Estimated by a model fitted to DFT

Compound	Theory	Remark	Interfacial work of separation [J/m2]
Pnma TlAgTe(001) on I41/a SrAu2O4(110)	estimated r2SCAN+rVV10	-	1.5
Imma BaAg2(011)/Pm-3m KMnF3(111) stack	estimated r2SCAN+rVV10	this method failed a lab check: work of separation	1
P63/mmc Re(0001)/P63mc CdS(0001)B stack	estimated r2SCAN+rVV10	this method failed a lab check: work of separation	2.6
I4/mmm ZrH2(101)/Pnma IrGe(011) stack	estimated r2SCAN+rVV10	-	2.7
Pnma SrSnO3(001) on P63/mmc MoSe2(0001)	estimated r2SCAN+rVV10	-	0.4
P4/mcc NbTe4(110) on Pnma Ca3SiO(001)	estimated r2SCAN+rVV10	this method failed a lab check: work of separation	1.5
Pnma Cr3C(001) on P-3m1 HfSe2(0001)	estimated r2SCAN+rVV10	this method failed a lab check: work of separation	1.7
Fm-3m NdTe(100)/Cmcm LaRh(010) stack	estimated r2SCAN+rVV10	-	1
Fm-3m PtIn2(111) on Cmcm LaRh(001)	estimated r2SCAN+rVV10	-	1.9
I-4 Cu2ZnSnS4(001)/Pm-3m PbTiO3(100) stack	estimated r2SCAN+rVV10	-	1.2
Cd(0001)/rock salt-type NaF(110)	estimated r2SCAN+rVV10	this method failed a lab check: a work of adhesion's change between two substrates	0.5
C2/m CuAl(001) on P-3m1 SrZn2P2(0001)	estimated r2SCAN+rVV10	this method failed a lab check: work of separation	1.6
Fm-3m Ir(110)/P21/c MoO2(10-1) stack	estimated r2SCAN+rVV10	-	2.9
Fd-3m LuRh2(111)/Pnma YAlO3(110) stack	estimated r2SCAN+rVV10	this method failed a lab check: work of separation	2.3
I41/amd Mo2N(001)/I4/mmm ZrH2(101) stack	estimated r2SCAN+rVV10	-	2.9
Fm-3m K2S(110)/P63/mmc LaSeF(0001) stack	estimated r2SCAN+rVV10	-	0.9